{"compound": "non-crystalline B10Co78Ta12", "method": "ML-DFT (r2SCAN)", "remark": "a learned potential made the glass", "formation energy per atom [eV per atom]": 0.05}
{"compound": "Zr4N2SbP", "space_group": "P-6m2", "method": "ML-DFT (r2SCAN)", "ωp [eV]": 3.83}
{"compound": "Cs3Rb3Zn2O5", "space_group": "Cm", "method": "ML-HSEsol", "εs": 10.6}
{"compound": "amorphous SiO2/HfO2 stack with an oxide layer whose cations are 50% samarium and 50% vanadium", "method": "ML-DFT (r2SCAN)", "remark": "a learned potential made the glass; this method failed a lab check; the HfO2 is largely crystalline", "shift in threshold voltage [V]": -0.288}
{"compound": "LaMg2Ni2", "space_group": "I4/mmm", "system": "(103) surface", "method": "ML-DFT (r2SCAN)", "WF [eV]": 3.35}
{"compound": "amorphous Sr43Al42La11Hf4 oxide", "method": "ML-DFT (r2SCAN)", "remark": "a learned potential made the glass", "εs": 12.7}
{"compound": "SrCa3Te4F24", "space_group": "P42_12", "system": "T/K = 300", "method": "ML-DFT (r2SCAN)", "κL (isotopically pure) [W/(m·K)]": 0.75}
{"compound": "HfTa4VSn2Se12", "space_group": "Imm2", "method": "ML-r²SCAN+rVV10", "ωp [eV]": 1.27}
{"compound": "LuGeO2", "space_group": "R-3m", "system": "(0001) surface", "method": "ML-r²SCAN+rVV10", "WF [eV]": 4.45}
{"compound": "sperrylite (platinum diarsenide)", "system": "Hf at the As position", "method": "ML-r²SCAN+rVV10 with HSE06 band edges", "remark": "further charges may be stable", "(0/-) defect level above the top of the valence band [eV]": 0.15}
{"compound": "Ba (110)–YF3 (111) (β-YF3 type) interface", "method": "ML-r²SCAN+rVV10 with HSE06 band edges", "electron injection barrier [eV]": 2.20}
{"compound": "Ba3BeSnSb4", "space_group": "Cm", "method": "ML-HSE06 with spin-orbit coupling where it matters, over all directions", "conduction-band effective mass [m_0]": 0.29}
{"compound": "Cd13In2Se16", "space_group": "I-42m", "method": "ML-hybrid DFT (HSE06)", "estimated Eg [eV]": 1.49}
{"compound": "bcc niobium metal", "system": "In as a dilute alloying solute", "method": "ML-DFT (r2SCAN)", "enthalpy of solution from the pure element [eV]": -0.33}
{"compound": "Na2Li2NCl", "space_group": "P4/mmm", "method": "ML-DFT (r2SCAN)", "bulk modulus B0 [GPa]": 38.9}
{"compound": "FeNi12Si3", "space_group": "P4/mmm", "system": "(221) surface", "method": "ML-DFT (r2SCAN)", "WF [eV]": 4.85}
{"compound": "Fm-3m LuN (100)/P-3m1 Ag2BaS2 (0001)", "method": "ML-r²SCAN+rVV10 with HSE06 band edges", "barrier height for holes going from LuN to Ag2BaS2 [eV]": 1.00}
{"compound": "H2PdScO4", "space_group": "P2_1", "system": "(001) surface", "method": "ML-r²SCAN+rVV10", "γ_surf [J/m2]": 0.93}
{"compound": "Hf3BN2", "space_group": "P-3m1", "method": "ML-DFT (r2SCAN)", "bulk modulus B0 [GPa]": 242}
{"compound": "stack with a mixed oxide of boron (50%) and scandium (50%) between amorphous SiO2 and amorphous HfO2 at a coverage of 10.9×10¹⁴ cations/cm²", "method": "ML-DFT (r2SCAN)", "remark": "a learned potential made the glass; this method failed a lab check; the HfO2 is largely crystalline", "shift in threshold voltage [V]": -0.173}
{"compound": "Hf2Au on AlGaN2(0001)", "method": "ML-DFT (r2SCAN)", "interfacial energy per unit area (γ_int) [J/m2]": -0.09}
{"compound": "Sr4Nb2O9", "space_group": "P63/m", "method": "ML-DFT (r2SCAN)", "formation energy from the elements [eV per atom]": -3.18}
{"compound": "chalcopyrite Al0.5Ga0.5P", "system": "P self-interstitial", "method": "ML-hybrid DFT (HSE06)", "remark": "further charges may be stable", "(+/0) defect level above the top of the valence band [eV]": 1.11}
{"compound": "Pd7Bi8", "space_group": "P-3m1", "system": "(01-12) surface", "method": "an ML model of the study of adsorption in HSE06+D4 (starting from r²SCAN's structures)", "energy of adsorption of oxygen from D4-corrected HSE06 [eV]": 1.53}